formula  space group  system  functional  result
triclinic Au12Ca6Sr3UY2  P1, triclinic  (1-10) face  ML-r²SCAN  direction-averaged surface stress (tensile positive) 0.6 N/m
orthorhombic Ge3Sr2Zn5  Ibam, orthorhombic  -  ML-r²SCAN  volume-normalized absorption cross section of a small nanosphere in water (700–1350 nm) 6.5 μm²/μm³
orthorhombic AcAl5Cu2  Immm, orthorhombic  -  ML-r²SCAN  lowest unscreened intraband plasma energy over electric-field directions 4.1 eV
La6RhAg5  Cmmm  -  ML-r²SCAN  imaginary dielectric function ε_2 (interband only) at 5 eV 6.3